BeAl2InSiP5 [R-3] was studied in ML-HSE06, where its estimated minimum direct band gap equals 2.30 eV.
Within ML-r2SCAN+rVV10, CoNb2Se6 [C2/m] is found to have a largest intraband plasma frequency of 3.33 eV.